Surrogate-model predictions

Formula  Method  Remark  Result
I4/mmm In(101) on Pnma SrCO3(001)  ML-estimated r2SCAN+rVV10  this method failed a lab check: work of separation  ideal work of separation (W_sep) 0.4 J/m²
tetragonal potassium uranate (001)/tetragonal bismuth oxyiodide (001) interface  ML-estimated r2SCAN+rVV10  -  ideal work of separation (W_sep) 0.2 J/m²
orthorhombic vanadium monoboride (111)/cubic iridium(110) interface  ML-estimated r2SCAN+rVV10  -  ideal work of separation (W_sep) 5.3 J/m²
orthorhombic BaPd(010)/cubic cobalt aluminide (110) interface  ML-estimated r2SCAN+rVV10  -  ideal work of separation (W_sep) 1.6 J/m²
cubic titanium nitride (100)/cubic MgCu₂(111) interface  ML-estimated r2SCAN+rVV10  -  ideal work of separation (W_sep) 1.8 J/m²
tetragonal V₃B₂(100)/rhombohedral nickel subsulfide (101̄1) interface  ML-estimated r2SCAN+rVV10  -  ideal work of separation (W_sep) 3.9 J/m²
Fd-3m HfMo2(100) on Pnma Ir2Si(001)  ML-estimated r2SCAN+rVV10  -  ideal work of separation (W_sep) 5.2 J/m²
cubic potassium(100)/rhombohedral La₄Ti₃O₁₂(101̄4) interface  ML-estimated r2SCAN+rVV10  this method failed a lab check: work of separation  ideal work of separation (W_sep) 0.7 J/m²
orthorhombic dinickel silicide (100)/orthorhombic dicalcium aluminate (110) interface  ML-estimated r2SCAN+rVV10  this method failed a lab check: work of separation  ideal work of separation (W_sep) 1.4 J/m²
tetragonal tantalum dioxide (110)/cubic palladium(100) interface  ML-estimated r2SCAN+rVV10  -  ideal work of separation (W_sep) 2.1 J/m²
tetragonal AgLaOS(001)/orthorhombic barium bromide (001) interface  ML-estimated r2SCAN+rVV10  -  ideal work of separation (W_sep) 0.8 J/m²
tetragonal dimolybdenum boride (101)/tetragonal PdHg(110) interface  ML-estimated r2SCAN+rVV10  -  ideal work of separation (W_sep) 2.9 J/m²
cubic silicon(110)/cubic gallium nitride (110) interface  ML-estimated r2SCAN+rVV10  -  ideal work of separation (W_sep) 2.7 J/m²
orthorhombic cadmium diphosphide (010)/cubic beryllium sulfide (110) interface  ML-estimated r2SCAN+rVV10  -  ideal work of separation (W_sep) 0.4 J/m²
cubic K₂Pt(111)/orthorhombic lanthanum gallate (110) interface  ML-estimated r2SCAN+rVV10  -  ideal work of separation (W_sep) 1.1 J/m²
orthorhombic SRO(010)/cubic HoHg(100) interface  ML-estimated r2SCAN+rVV10  -  ideal work of separation (W_sep) 5.1 J/m²
orthorhombic YGe(111)/tetragonal boron arsenate (100) interface  ML-estimated r2SCAN+rVV10  this method failed a lab check: work of separation  ideal work of separation (W_sep) 1.7 J/m²
hexagonal Ta₂GaC(0001)/cubic TmAu(111) interface  ML-estimated r2SCAN+rVV10  -  ideal work of separation (W_sep) 3.3 J/m²
cubic lanthanum phosphide (100)/tetragonal zinc fluoride (100) interface  ML-estimated r2SCAN+rVV10  -  ideal work of separation (W_sep) 0.9 J/m²
Fm-3m PtSn2(111) on Pm-3m Cu3Au(111)  ML-estimated r2SCAN+rVV10  -  ideal work of separation (W_sep) 1.8 J/m²
cubic LiTl(110)/orthorhombic FeAl₃Si₂(001) interface  ML-estimated r2SCAN+rVV10  -  ideal work of separation (W_sep) 1.6 J/m²
rhombohedral strontium cyanamide (112̄0)/cubic gallium arsenide (110) interface  ML-estimated r2SCAN+rVV10  -  ideal work of separation (W_sep) 0.8 J/m²
rhombohedral diyttrium carbide (0001)/orthorhombic potassium peroxide (111) interface  ML-estimated r2SCAN+rVV10  this method failed a lab check: work of separation  ideal work of separation (W_sep) 0.3 J/m²
orthorhombic neodymium gallate (001)/cubic cadmium fluoride (110) interface  ML-estimated r2SCAN+rVV10  -  ideal work of separation (W_sep) 1.7 J/m²
interface between Al₃Sc(111) and nickel germanide (011)  ML-estimated r2SCAN+rVV10  this method has passed no lab check, and failed one on pairs that react  separation work 2.4 J/m²
tetragonal Ca₄P₂O(101)/hexagonal lead iodide (0001) interface  ML-estimated r2SCAN+rVV10  -  ideal work of separation (W_sep) 0.4 J/m²
cubic VIr₃(111)/cubic indium antimonide (111)A interface  ML-estimated r2SCAN+rVV10  this method failed a lab check: work of separation  ideal work of separation (W_sep) 2.5 J/m²
tetragonal indium(001)/orthorhombic indium(I) bromide (010) interface  ML-estimated r2SCAN+rVV10  this method failed a lab check: work of separation  ideal work of separation (W_sep) 0.4 J/m²
interface between thallium(0001) and pentatungsten trisilicide (101)  ML-estimated r2SCAN+rVV10  this method has passed no lab check, and failed one on pairs that react  separation work 1.7 J/m²
tetragonal iron platinum (101)/orthorhombic zirconium pentatelluride (010) interface  ML-estimated r2SCAN+rVV10  -  ideal work of separation (W_sep) 0.9 J/m²
hexagonal beryllium(101̄0)/orthorhombic bismuth indate (110) interface  ML-estimated r2SCAN+rVV10  this method failed a lab check: work of separation  ideal work of separation (W_sep) 1.9 J/m²
AgMg(110) on Na2O(110) (antifluorite structure)  ML-estimated r2SCAN+rVV10  this method failed a lab check: a work of adhesion's change between two substrates  separation work 1.1 J/m²